Crystal & Functional & Remark & Static dielectric constant ε$_{0}$ \\
\hline
a-HfAlON (23.8 at.% Hf, 14.6 at.% Al, 46.3 at.% O and 15.4 at.% N) & ML-r²SCAN & a learned potential made the glass & 17.4 \\
amorphous aluminum silicon lanthanum oxide (Si/(Al+Si+La) = 0.32, La/(Al+Si+La) = 0.2) & ML-r²SCAN & a learned potential made the glass & 9.8 \\
amorphous Sb50Se50 & ML-r²SCAN & a learned potential made the glass & 30.8 \\
a-O-In-As (22 at.% In and 5 at.% As, balance O) & ML-r²SCAN & a learned potential made the glass & 13.7 \\
a-Ge-S (49 at.% S, balance Ge) & ML-r²SCAN & a learned potential made the glass & 19.1 \\
a-As-Te-Se (33 at.% Te and 23 at.% Se, balance As) & ML-r²SCAN & a learned potential made the glass & 18.5 \\
amorphous silicon magnesium oxide (Mg/(Si+Mg) = 0.33) & ML-r²SCAN & a learned potential made the glass & 5.72 \\
a-ITZO (In:Zn:Sn = 47:34:19) & ML-r²SCAN & a learned potential made the glass & 15.3 \\
amorphous Ta55Nb23Bi22 oxide & ML-r²SCAN & a learned potential made the glass & 22.4 \\
amorphous Si91Y9 oxynitride with 30% N & ML-r²SCAN & a learned potential made the glass & 6.29 \\
amorphous Zn77Ge16Sn7 oxide & ML-r²SCAN & a learned potential made the glass & 12.2 \\
amorphous Zn37Sn34Ga26Si3 oxide & ML-r²SCAN & a learned potential made the glass & 13.4 \\
amorphous silicon tantalum oxide (Ta/(Si+Ta) = 0.39) & ML-r²SCAN & a learned potential made the glass & 7.47 \\
a-BPON (22.3 at.% B, 13.7 at.% P, 57 at.% O and 7 at.% N) & ML-r²SCAN & a learned potential made the glass & 4.31 \\
a-WYMgON (22.3 at.% W, 7.1 at.% Y, 4.4 at.% Mg, 34.4 at.% O and 31.8 at.% N) & ML-r²SCAN & a learned potential made the glass & 18.0 \\
amorphous Ge97Ag3 oxynitride with 41% N & ML-r²SCAN & a learned potential made the glass & 9.5 \\
amorphous zinc germanium oxide (Zn$_{0.87}$Ge$_{0.13}$O$_{1.13}$) & ML-r²SCAN & a learned potential made the glass & 11.8 \\
amorphous Ir82La18 oxynitride with 80% N & ML-r²SCAN & a learned potential made the glass & 20.6 \\
amorphous boron potassium silicon oxide (K/(B+K+Si) = 0.28, Si/(B+K+Si) = 0.26) & ML-r²SCAN & a learned potential made the glass & 5.25 \\
a-Se-Ge-Ga (26 at.% Ge and 10 at.% Ga, balance Se) & ML-r²SCAN & a learned potential made the glass & 10.0 \\
a-TaYAlON (21.6 at.% Ta, 9.7 at.% Y, 6 at.% Al, 33.3 at.% O and 29.5 at.% N) & ML-r²SCAN & a learned potential made the glass & 21.7 \\
amorphous Ni68Si32 oxide & ML-r²SCAN & a learned potential made the glass & 8.6 \\
a-SiZnTiON (25.4 at.% Si, 7.3 at.% Zn, 5.8 at.% Ti, 44.9 at.% O and 16.6 at.% N) & ML-r²SCAN & a learned potential made the glass & 8.3 \\
amorphous hafnium yttrium lanthanum oxide (Y/(Hf+Y+La) = 0.18, La/(Hf+Y+La) = 0.09) & ML-r²SCAN & a learned potential made the glass & 19.7 \\